Estimates for ideal, clean interfaces

WTe₂(001) deposited on HfSi₂(010)
functional: ML-predicted r2SCAN+rVV10
W_sep: 1.33 J/m²

CaTi₂O₄(010) deposited on Hf(101̄0)
functional: ML-predicted r2SCAN+rVV10
W_sep: 3.36 J/m²

NdPt₂(110) deposited on Ni(110)
functional: ML-predicted r2SCAN+rVV10
W_sep: 3.51 J/m²

AlF₃(011̄2) with a Zr(0001) overlayer
functional: ML-predicted r2SCAN+rVV10
remark: this method failed a lab check: a work of adhesion's change between two substrates
W_sep: 1.17 J/m²

P63mc BeO(0001)B on F-43m CdTe(111)B
functional: ML-predicted r2SCAN+rVV10
W_sep: 0.63 J/m²

Ni(111) deposited on Cu(100)
functional: ML-predicted r2SCAN+rVV10
W_sep: 3.74 J/m²

Cu₂CdSnS₄(001) deposited on LiOH(001)
functional: ML-predicted r2SCAN+rVV10
W_sep: 0.24 J/m²

Ga₂Se₃(010) deposited on MoO₃(100)
functional: ML-predicted r2SCAN+rVV10
W_sep: 0.29 J/m²